# A fitted model's guesses (not simulated directly)

## In5SiRuRh3 (space group I4/mmm, #139)
ML-r2SCAN results
optical absorption per unit volume of a small spherical particle in water between 400 and 700 nm: 16.2 μm²/μm³

## Rh5Pt5V4Mg3Ca2 (space group I4mm, #107)
ML-r2SCAN results
optical absorption per unit volume of a small spherical particle in water between 400 and 700 nm: 12.0 μm²/μm³

## Al12RuY4 (space group Im-3m, #229)
ML-r2SCAN results
optical absorption per unit volume of a small spherical particle in water between 400 and 700 nm: 12.8 μm²/μm³

## Ga4Ni3ScSr2 (space group P-4m2, #115)
ML-r2SCAN results
optical absorption per unit volume of a small spherical particle in water between 400 and 700 nm: 24.8 μm²/μm³

## MgSbPd3Au3 (space group P-3m1, #164)
ML-r2SCAN results
optical absorption per unit volume of a small spherical particle in water between 400 and 700 nm: 21.1 μm²/μm³

## Sn3Rh9Lu3Sb2 (space group P-62m, #189)
ML-r2SCAN results
optical absorption per unit volume of a small spherical particle in water between 400 and 700 nm: 16.5 μm²/μm³

## Cu3Y2S15 (space group I4/mmm, #139)
ML-r2SCAN results
optical absorption per unit volume of a small spherical particle in water between 400 and 700 nm: 14.0 μm²/μm³

## Mg4CuIrLa2 (space group Amm2, #38)
ML-r2SCAN results
optical absorption per unit volume of a small spherical particle in water between 400 and 700 nm: 18.7 μm²/μm³

## AgCu2Zn9 (space group P6/mmm)
ML-r2SCAN results
optical absorption per unit volume of a small spherical particle in water between 400 and 700 nm: 8.95 μm²/μm³

## BiSb4S8 (space group F-43m)
ML-r2SCAN+rVV10 results
optical absorption per unit volume of a small spherical particle in water between 400 and 700 nm: 5.45 μm²/μm³

## V2SbNi9 (space group Fd-3m)
ML-r2SCAN results
optical absorption per unit volume of a small spherical particle in water between 400 and 700 nm: 10.0 μm²/μm³

## Ga3Cu5 (space group Cmmm, #65)
ML-r2SCAN results
optical absorption per unit volume of a small spherical particle in water between 400 and 700 nm: 15.4 μm²/μm³

## LaRbGe (space group I4/mmm)
ML-r2SCAN results
optical absorption per unit volume of a small spherical particle in water between 400 and 700 nm: 16.3 μm²/μm³

## InNiZr (space group Cmcm, #63)
ML-r2SCAN results
optical absorption per unit volume of a small spherical particle in water between 400 and 700 nm: 13.0 μm²/μm³

## Ga12PdY4 (space group Im-3m, #229)
ML-r2SCAN results
optical absorption per unit volume of a small spherical particle in water between 400 and 700 nm: 11.3 μm²/μm³

## In4La2BaSi4 (space group Immm, #71)
ML-r2SCAN results
optical absorption per unit volume of a small spherical particle in water between 400 and 700 nm: 14.7 μm²/μm³

## CuNi4Al (space group Pmmm, #47)
ML-r2SCAN results
optical absorption per unit volume of a small spherical particle in water between 400 and 700 nm: 18.7 μm²/μm³

## FeBa2Si (space group P2_1/m, #11)
ML-r2SCAN results
optical absorption per unit volume of a small spherical particle in water between 400 and 700 nm: 19.5 μm²/μm³

## CaSiRhP2 (space group I4/mmm, #139)
ML-r2SCAN results
optical absorption per unit volume of a small spherical particle in water between 400 and 700 nm: 16.1 μm²/μm³

## PtAuCa (space group P4/nmm, #129)
ML-r2SCAN results
optical absorption per unit volume of a small spherical particle in water between 400 and 700 nm: 18.7 μm²/μm³

## Ir2ReLa4 (space group C2/m, #12)
ML-r2SCAN results
optical absorption per unit volume of a small spherical particle in water between 400 and 700 nm: 13.1 μm²/μm³

## La4NiC2Si (space group P-6m2)
ML-r2SCAN results
optical absorption per unit volume of a small spherical particle in water between 400 and 700 nm: 16.6 μm²/μm³

## Sn2Ag2Cu6Al2Sr3 (space group P1, #1)
ML-r2SCAN results
optical absorption per unit volume of a small spherical particle in water between 400 and 700 nm: 24.9 μm²/μm³

## Au4Pd4Ba3 (space group I-43m, #217)
ML-r2SCAN results
optical absorption per unit volume of a small spherical particle in water between 400 and 700 nm: 19.3 μm²/μm³